amorphous Ni51Ti31Hf16Bi2 oxide by ML-r²SCAN+rVV10 (remark: a learned potential made the glass) → formation energy -2.69 eV per atom
Fe68P20Ni12 metallic glass by ML-r2SCAN meta-GGA (remark: a learned potential made the glass) → formation energy -0.13 eV per atom
amorphous Ta75Ge16Nb9 oxide by ML-r²SCAN+rVV10 (remark: a learned potential made the glass) → formation energy -2.82 eV per atom
a-SiO2-B2O3-MgO (18.3 mol% MgO and 14.3 mol% B2O3, balance SiO2) by ML-r²SCAN+rVV10 (remark: a learned potential made the glass) → formation energy -2.86 eV per atom
Ti66Co34 metallic glass by ML-r2SCAN meta-GGA (remark: a learned potential made the glass) → formation energy -0.11 eV per atom
amorphous Au80Ta20 oxide by ML-r²SCAN+rVV10 (remark: a learned potential made the glass) → formation energy -1.25 eV per atom
a-Si0.68Al0.25B0.07O0.49N0.9 by ML-r²SCAN+rVV10 (remark: a learned potential made the glass) → formation energy -1.70 eV per atom
a-GeO2-SiO2-TiO2-Bi2O3 (34 mol% SiO2, 16.5 mol% TiO2 and 3.1 mol% Bi2O3, balance GeO2) by ML-r²SCAN+rVV10 (remark: a learned potential made the glass) → formation energy -2.36 eV per atom
amorphous Nb2O5/GeO2-doped SnO2 (12.4 mol% Nb2O5 and 6.7 mol% GeO2) by ML-r²SCAN+rVV10 (remark: a learned potential made the glass) → formation energy -1.99 eV per atom
a-Hf0.53Y0.47O1.61N0.1 by ML-r²SCAN+rVV10 (remark: a learned potential made the glass) → formation energy -3.67 eV per atom
a-Te0.87Si0.13O2 by ML-r²SCAN+rVV10 (remark: a learned potential made the glass) → formation energy -1.31 eV per atom
a-O72Sb19Al9 by ML-r²SCAN+rVV10 (remark: a learned potential made the glass) → formation energy -1.94 eV per atom
amorphous P2O5/Lu2O3-doped ZrO2 (10.5 mol% P2O5 and 6.4 mol% Lu2O3) by ML-r²SCAN+rVV10 (remark: a learned potential made the glass) → formation energy -3.46 eV per atom
Co79B16Zr5 metallic glass by ML-r2SCAN meta-GGA (remark: a learned potential made the glass) → formation energy 0.01 eV per atom
a-Si0.14B0.81N0.05 (mass density 2.412 g cm⁻³) by ML-r²SCAN+rVV10 (remark: a learned potential made the glass) → formation energy 0.16 eV per atom
a-Si0.46H0.54 (mass density 1.650 g cm⁻³) by ML-r²SCAN+rVV10 (remark: a learned potential made the glass) → formation energy 0.12 eV per atom
amorphous Nb2O5-doped SiO2 (22 mol% Nb2O5) by ML-r²SCAN+rVV10 (remark: a learned potential made the glass) → formation energy -2.91 eV per atom
a-Ta2O5-SiO2-Nb2O5 (32.6 mol% Ta2O5 and 15.6 mol% Nb2O5, balance SiO2) by ML-r²SCAN+rVV10 (remark: a learned potential made the glass) → formation energy -2.96 eV per atom
amorphous Co73Ir13B6Si8 by ML-r2SCAN meta-GGA (remark: a learned potential made the glass) → formation energy 0.02 eV per atom
W89Sc11 metallic glass by ML-r2SCAN meta-GGA (remark: a learned potential made the glass) → formation energy 0.41 eV per atom
amorphous Zr68Si19Bi13 oxide by ML-r²SCAN+rVV10 (remark: a learned potential made the glass) → formation energy -3.26 eV per atom
a-In2O3-Al2O3-ZrO2-ZnO (30.5 mol% In2O3, 22.1 mol% Al2O3 and 10.7 mol% ZnO, balance ZrO2) by ML-r²SCAN+rVV10 (remark: a learned potential made the glass) → formation energy -2.67 eV per atom
Fe89P11 metallic glass by ML-r2SCAN meta-GGA (remark: a learned potential made the glass) → formation energy -0.01 eV per atom
amorphous N52Ti45Hf3 oxide by ML-r²SCAN+rVV10 (remark: a learned potential made the glass) → formation energy -2.26 eV per atom